# Estimates from a network trained on simulations

| Compound | Space group | Theory | Remark | Result |
|---|---|---|---|---|
| MgEr2NiO5 | Immm, no. 71 | ML-r2SCAN+U | - | vibrational Helmholtz energy A_vib at 100 K 59.3 meV atom⁻¹ |
| Ba2NdYO5 | P21, no. 4 | ML-r2SCAN | - | averaged LO-phonon energy ELO 50.4 meV |
| AuCu2ThCl8 | P-1, no. 2 | ML-r2SCAN+rVV10 | - | cohesive energy 3.77 eV/atom |
| Y3Pt2In3 | P-62m, no. 189 | ML-r2SCAN+rVV10 | - | transverse sound velocity 2.06 km s⁻¹ |
| KBr(110)/Cu3Au(111) interface | - | ML-r2SCAN+rVV10 | this method failed a lab check | adhesion energy Wad (capped at twice the metal's surface energy) 0.462 J/m² |
| Ca2GaFe4Ag6 | P63/mmc, no. 194 | ML-r2SCAN | - | elastic anisotropy index Aᵁ 0.30 |
| HfNi2Zn4 | R-3m | ML-r2SCAN | - | elastic modulus c13 86 GPa |
| Na2CaCeS4 | P2/m, no. 10 | ML-r2SCAN with spin–orbit coupling | - | k-linear conduction-band spin-splitting coefficient 0.0000 eV Å |
| rhombohedral TlSbTe2(10-14) grown on orthorhombic GaO2H(100) | - | ML-r2SCAN+rVV10 with HSE06 band edges | - | conduction-band offset (TlSbTe2 minus GaO2H) -1.20 eV |
| Sc5HfN4 | C2/m, no. 12 | ML-r2SCAN+rVV10 | - | resistivity–mean free path product (ρλ) 25.1 ×10⁻¹⁶ Ω m² |
| Ra2MgP2 | Cmc21 | ML-HSE06 | - | predicted Eg^dir 1.54 eV |
| Ga7Te10 | R32, no. 155 | ML-r2SCAN+rVV10 and r2SCAN | - | largest squared thickness coupling factor 0.02 % |
| MgZn2(SbO4)2 | P21/c, no. 14 | ML-r2SCAN | - | refractive index 1.98 |
| Cs3AcSeF13 | R3, no. 146 | ML-r2SCAN shifted to the HSE06 gap | - | birefringence at a wavelength of 589 nm 0.105 |
| C6H9N3O5Se | Cc, no. 9 | ML-r2SCAN+rVV10 | - | CB1–CB2 separation 0.00 eV |
| K2Sr2SnO6 | P1 | ML-r2SCAN | - | magnetic moment per atom 0.000 μB/atom |
| YCuGa | P63/mmc, no. 194 | ML-r2SCAN | - | reflectance at the dip minimum 27.0 % |
| Sc2ZnPt | Amm2, no. 38 | ML-r2SCAN | - | reflectance at 633 nm 60.0 % |
| Er2MgSnSe5 | Cmc21, no. 36 | ML-r2SCAN with spin–orbit coupling | 4f levels left out | band gap Eg including spin-orbit coupling (r2SCAN) 0.92 eV |
| In18Ge40Se42 glass (at.%) | - | ML-r2SCAN+rVV10 | a learned potential made the glass | mean coordination number 3.4 |
| Mg2BiAlSe5 | Cmc21, no. 36 | ML-r2SCAN+rVV10 and r2SCAN | - | magnitude of the hydrostatic piezoelectric strain constant 4.17 pC/N |
| Hf4Ta4AlB2Mo | P4/mcc | ML-r2SCAN | - | TD 344 K |
| HfSi14Nb | Cmmm, no. 65 | ML-r2SCAN | - | minimum unscreened plasma energy over polarizations 2.21 eV |
| CaRhHf3 | I4mm | ML-r2SCAN | - | transverse sound velocity 1.94 km s⁻¹ |